Zr8Si2Sb in Cm by ML-r2SCAN → DFT+SOC formation energy -0.57 eV atom⁻¹